Estimates for ideal, clean interfaces

a film of bcc Mo(110) on orthorhombic Ag2BaSnS4(001) was studied in surrogate r2SCAN+rVV10 (remark: this method failed a lab check: work of separation), where its W_sep equals 2.54 J/m².

Within surrogate r2SCAN+rVV10, a film of hexagonal NiAs(10-11) on monoclinic Ni5Ge3(100) is found to have a W_sep of 2.83 J/m².

Pm-3m SmRh(111) on P-3m1 Tm2O2S(0001) was studied in surrogate r2SCAN+rVV10 (remark: this method failed a lab check: work of separation), where its W_sep equals 1.95 J/m².

a film of cubic CoAl2O4(111) on wurtzite-derived Zn2PN3(100) was studied in surrogate r2SCAN+rVV10, where its W_sep equals 1.27 J/m².

Within surrogate r2SCAN+rVV10, a film of cubic SrS(100) on tetragonal AlInAs2(100) [zincblende (110)] is found to have a W_sep of 0.44 J/m².

Within surrogate r2SCAN+rVV10, a film of cubic ThN(100) on orthorhombic Ru5Si3(100) is found to have a W_sep of 3.54 J/m².

Within surrogate r2SCAN+rVV10, a film of AlB2-type ThNi2(10-11) on hexagonal TaB2(10-11) is found to have a W_sep of 3.21 J/m².

Within surrogate r2SCAN+rVV10, P63/mmc Sr(10-10) on Fm-3m Co(110) is found to have a W_sep of 2.42 J/m².

a film of cubic Ca3BiN(110) on cubic KTaO3(110) was studied in surrogate r2SCAN+rVV10, where its W_sep equals 0.94 J/m².

Within surrogate r2SCAN+rVV10, a film of cubic LaH2(110) on cubic Fe(111) is found to have a W_sep of 1.97 J/m².

Within surrogate r2SCAN+rVV10, P63/mmc Sm(0001) on R-3 ScCl3(0001) (remark: this method failed a lab check: work of separation) is found to have a W_sep of 0.74 J/m².

the YSi(111)/Pd(111) interface was studied in surrogate r2SCAN+rVV10 (remark: this method has passed no lab check, and failed one on pairs that react), where its W_sep equals 3.7 J/m².

a film of hexagonal PtSn(10-10) on orthorhombic LaRh(010) was studied in surrogate r2SCAN+rVV10, where its W_sep equals 2.21 J/m².

Within surrogate r2SCAN+rVV10, a film of cubic TbHg(111) on orthorhombic InBr(110) (remark: this method failed a lab check: work of separation) is found to have a W_sep of 2.15 J/m².

Within surrogate r2SCAN+rVV10, Immm Ti3B4(001) on P-31c Ti6O(10-10) is found to have a W_sep of 3.49 J/m².

a film of cubic TiRu(100) on hexagonal NbN(10-11) was studied in surrogate r2SCAN+rVV10, where its W_sep equals 4.22 J/m².